Estimates, from a fitted model

In contrast, CrP0.95As0.05S4 has an ML-estimated workfunction of 4.49 eV.

The ML-estimated work function of the Ti-V compound Ti0.92V0.08 is generally given as 3.33 eV.

The ML-estimated work function φ of the Gd-Au-Ag compound GdAu0.7Ag0.3 is close to 2.35 electron volts.

At room temperature, AlN2SeS2F5 has an ML-estimated work function of 4.5 eV.